These notes report only estimates from a machine-learned model of what the named methods would give, not calculations or measurements. Some random noise has been added.

The estimated HSE06 functional places the pair binding strength (energy by which the neutral pair lies below its separate neutral constituents) for substitutional Sb on the Te site as a nearest neighbour of an empty Te lattice site in CdTe (F-43m) at 1.36 eV.
Here the pair dissociation energy (energy needed to split the neutral pair into isolated neutral defects) for the first-neighbour pair formed by Nb occupying one Al site and the Hf interstitial in α-Al2O3 is given by estimated HSE06 as about 2.8 eV.
Note on the nearest-neighbour configuration of a single Se atom replacing O and substitutional N on the O site in β-Ga2O3 (remark: all defects neutral): pairwise binding energy with estimated HSE06 is about -0.1 eV.
Evaluating the neutral complex binding energy for the O vacancy immediately neighbouring substitutional Ni on the Hf site in HfSiO4 with estimated HSE06 gives 5.7 eV.
Turning to zinc-blende CdTe with the Ta-on-Cd substitution sitting right next to a single F atom replacing Te, the estimated HSE06 pair binding energy (energy of the isolated neutral defects minus that of the neutral pair) amounts to 1.1 eV.
The neutral-pair binding energy for the 1NN complex of Zn at an interstitial site with a single Cu interstitial in α-Al2O3, according to estimated HSE06, is -0.4 eV.
Result for the Nb_Al substitutional defect with the H_i defect as its nearest neighbour in AlN, estimated HSE06 level, neutral-state binding energy: 1.2 eV.
The estimated HSE06 value of the complex binding energy (sum of the two neutral formation energies minus that of the neutral pair) for a defect pair in ZnO (P63mc) with the Sb-on-O substitution next to one Br atom in place of a host O atom is about 0.72 eV.
Estimated HSE06 defect-pair binding energy (all species neutral, positive for attraction) for a defect pair in zircon, ZrSiO4 with substitutional Sc on the Zr site next to a single Mg atom replacing Si: -0.6 eV.
If estimated HSE06 is used for an extra W atom on the monolayer and the B adatom side by side in monolayer WS2 (remark: all defects neutral), the resulting binding energy is about 3.1 eV.
Estimated complex binding energy (sum of the two neutral formation energies minus that of the neutral pair) for the first-neighbour pair formed by Ta on the Zr sublattice and one Fe atom in an interstitial position in ZrSiO4 (I41/amd) (estimated HSE06): 0.6 eV.
Applied to the Cl-on-O substitution and the Ni interstitial side by side in anatase TiO2 (remark: all defects neutral), estimated HSE06 gives the pair binding energy as about -0.4 eV.
In the case of Ca substituting for La and an interstitial C atom on neighbouring sites in La2O3, the pair dissociation energy (energy needed to split the neutral pair into isolated neutral defects) from estimated HSE06 is 1.5 eV.
